MoK$_{3}$H$_{8}$ (#121) / ML-r2SCAN meta-GGA / electron band mass: 2.4 m_0
AuCu3-type Ir$_{3}$U / ML-r2SCAN meta-GGA / ΔH$_{f}$: -0.7 eV atom⁻¹
R-3m PtCoO2(0001) on Fm-3m GeTe(110) / ML-r2SCAN+rVV10 with HSE06 band edges (remark: this method failed a lab check) / n-type barrier height: 0.3 eV
YLiTe$_{3}$ (#165) / ML-r2SCAN+rVV10 / plasma frequency ω$_{p}$: 3.3 eV
interface of CdS$_{0.0625}$Se$_{0.9375}$ with In$_{0.6875}$Ga$_{0.3125}$As$_{0.6875}$Sb$_{0.3125}$ (substrate: ZnTe(001)) / ML-HSE06+SOC (remark: this method failed a lab check) / hole barrier from CdS$_{0.0625}$Se$_{0.9375}$ into In$_{0.6875}$Ga$_{0.3125}$As$_{0.6875}$Sb$_{0.3125}$: -1.1 eV
NaH$_{4}$ReO$_{8}$S (#4) / ML-r2SCAN+rVV10 (remark: without LO-TO splitting) / maximum zone-center phonon frequency (no LO-TO splitting): 3525 cm⁻¹
Fm-3m Pd(111) on Fm-3m NbN(100) / ML-r2SCAN+rVV10 (remark: this method failed a lab check) / interface separation energy: 3.1 J/m²
PbTi on amorphous Al2O3 with 7 O/nm² between them / ML-r2SCAN meta-GGA (remark: a learned potential made the glass; this method failed a lab check) / effective gate work function φ$_{m}$,eff: 4.6 eV
a-(TeO$_{2}$)$_{0.53}$(WO$_{3}$)$_{0.31}$(SnO$_{2}$)$_{0.16}$ / ML-r2SCAN+rVV10 (remark: a learned potential made the glass) / mass density (ρ): 6.0 g/cm³
a-(Al$_{2}$O$_{3}$)$_{0.552}$(Y$_{2}$O$_{3}$)$_{0.172}$(ZrO$_{2}$)$_{0.276}$ / ML-r2SCAN meta-GGA (remark: a learned potential made the glass) / static dielectric constant ε$_{0}$: 13
TiAl$_{2}$LiNaSi$_{3}$O$_{12}$ (#4) / ML-HSE06 hybrid DFT / predicted band gap E$_{g}$: 5.8 eV
BiAlTe3 (I4/mcm) / ML-r2SCAN meta-GGA / hole effective mass: 0.5 m_0